Calculated results with some random noise added

At the approximate hybrid DFT (HSE06) level, a P dopant on a C site complexed with a C monovacancy in 4H-SiC shows a pairing energy (neutral defects, positive if bound) of 1.74 eV. According to approximate hybrid DFT (HSE06), a Na dopant on a Ca site complexed with a F monovacancy in CaF₂ in Fm-3m has a pairing energy (Na_Ca′ + V_F× → (Na_Ca-V_F)′, positive if bound) of 0.22 eV. At the approximate DFT (r2SCAN) level, the C–vacancy pair moving on the O sublattice in SnO₂ in P4₂/mnm (rutile, charge state 0, unpaired electrons: 2) (remark: At the lowest form or the saddle a carrier is only weakly bound, and spreads over much of the supercell) shows a [0 0 1] migration barrier of 2.62 eV. At the approximate hybrid DFT (HSE06) level, a Be dopant on an In site complexed with a Zn dopant on an In site in cubic InP in F-43m (remark: the host may rearrange around Be_In–Zn_In(0)) shows a (0/2−) defect level above the top of the valence band of -0.07 eV. According to approximate hybrid DFT (HSE06), Zr vacancy in monoclinic ZrO2 in P21/c (remark: the host may rearrange around v_Zr(-1); v_Zr can rearrange into a lower defect) has a (−/4−) defect level below the bottom of the conduction band of 3.3 eV. According to approximate hybrid DFT (HSE06), Br migration by the interstitial mechanism in Sc2O3 in Ia-3 (bixbyite, charge -1) (remark: In r2SCAN a form with the displaced host atom further from the guest, or the host further rearranged, lies up to 1.2 eV below the lowest compact form) has an energy barrier for three-dimensional migration of 1.88 eV. According to approximate DFT (r2SCAN), Cr hopping between interstitial positions in TiO₂ in I4₁/amd (anatase, charge state +3, unpaired electrons: 3) has an energy barrier for three-dimensional migration of 0.76 eV. At the approximate hybrid DFT (HSE06) level, Ge on Ga's site next to O on N's site in wurtzite GaN in P63mc shows a pairing energy (Ge_Ga• + O_N• + 2 e⁻ → (Ge_Ga-O_N)×, positive if bound) of 0.15 eV. According to approximate hybrid DFT (HSE06), K hopping between interstitial positions in HfO₂ in Pca2₁ (polar orthorhombic, charge state +1) has a [1 0 0] migration barrier of 1.75 eV. At the approximate hybrid DFT (HSE06) level, Si on Zn's site next to a vacancy of O in wurtzite ZnO in P63mc (remark: Si_Zn–v_O(+4) may not be converged) shows a (4+/2+) defect level above the top of the valence band of 1.14 eV. According to approximate DFT (r2SCAN), Co hopping between interstitial positions in WSe₂ in P6₃/mmc (bulk 2H, charge state 0, unpaired electrons: 1) (remark: At the lowest form or the saddle a carrier is only weakly bound, and spreads over much of the supercell) has an E_mig within the (0 0 1) plane of 1.53 eV. At the approximate hybrid DFT (HSE06) level, an Al dopant on a B site complexed with an O dopant on a N site in hexagonal BN shows a pairing energy (Al_B′ + O_N× → (Al_B-O_N)′, positive if bound) of 3.04 eV.